Please note that all values here are machine-learned estimates of the indicated method's results, not actual calculations or measurements. Some random noise has been added.

For a dopant-vacancy complex of composition BiV in silicon after capturing Ti at an interstitial site (remark: all defects neutral), the interstitial trapping energy at the surrogate HSE06 level of theory is 2.54 eV.
For a system consisting of the nearest-neighbour pair of one Fe atom in place of a host Ti atom and the Ga_Ti substitutional defect in anatase TiO2, the surrogate HSE06 binding energy (energy released when two neutral defects form a neutral pair) is 0.3 eV.
Entry for one Mn atom in an interstitial position sitting between the Sc (hcp) film and the Si(001) surface (remark: an idealized interface): surrogate r2SCAN dopant segregation energy = -2.50 eV.
Modelling Bi(0001) in contact with zircon-type ZrSiO4(101) across an interface containing 6.8e14 B atoms per square centimetre (remark: not checked against measurements) with surrogate r2SCAN, one finds that the relaxed adhesion energy (work per area to split the interface, minimized over which surface keeps the impurity) is about 0.81 J/m².
The surrogate HSE06 number for the binding energy (energy released when two neutral defects form a neutral pair) of the Cl interstitial and a single Cl interstitial side by side in silicon is about 0.2 eV.
For a system consisting of an interstitial O atom trapped by the BiV cluster in germanium (remark: all defects neutral), the surrogate HSE06 interstitial-to-cluster binding energy is 1.9 eV.
The entry for the 1NN complex of a single Na atom replacing In with the N_i defect in crystalline InGaZnO4, with Ga and Zn ordered in rows (remark: all defects neutral) records the surrogate HSE06 pair binding energy as about 1.8 eV.
